Estimates, from a fitted model

ML-estimated average volume per atom [Å³]
H2C6OBrCl2 (P-1), 15.37
Os$_{2}$Cd$_{3}$Cr$_{3}$F$_{28}$, 13.85
BaSClF$_{3}$, 20.1
IrPbBaO4 (Pbam), 15.52
TbMnSbWO$_{4}$, 14.99
As$_{2}$CDyH$_{2}$NaO$_{7}$ (P2$_{1}$/c, monoclinic), 12.68
Te$_{3}$P$_{4}$C$_{20}$N$_{4}$O$_{22}$, 16.60
Co$_{21}$Pr$_{2}$B$_{6}$, 10.98
Na6CdTe4, 31.4
Sc$_{3}$KF$_{10}$ (Cmce, orthorhombic), 13.68
CrF9I3Cl3, 19.45
La$_{5}$Pb$_{3}$I$_{0.95}$Br$_{0.05}$, 32.2
Ba$_{5}$As$_{3}$IS$_{12}$ (P6$_{3}$/m, hexagonal), 28.2
HgK$_{2}$F$_{4}$, 18.28
Er$_{4}$GeTe$_{4}$O$_{4}$, 21.1
Nb$_{3}$CoRbF$_{11}$, 14.16
LiRhS2, 15.62
W$_{3}$ZnRb$_{4}$O$_{12}$, 18.12
Pt$_{24}$Ir$_{7}$I$_{10}$, 19.31
Rb2NiH6C4N6, 13.89
SrSm2PdSe5, 24.9
V$_{4}$Ba$_{3}$Rb$_{2}$O$_{14}$ (P2$_{1}$2$_{1}$2$_{1}$, orthorhombic), 17.42
Au$_{2}$Ga$_{2}$Sr, 21.2
TaNdBa$_{2}$O$_{6}$, 15.78
HCaVO4, 12.35
SrSiNiH4, 11.40
Y2SnS5, 20.6
Li10AgN5, 9.73
Ti$_{7.99}$Zr$_{0.01}$Se$_{3}$, 16.59
W$_{3}$CaK$_{4}$O$_{12}$, 16.83
K$_{2}$B$_{7}$H$_{5}$O$_{14}$, 10.47
PbCr$_{2}$SrO$_{8}$, 14.45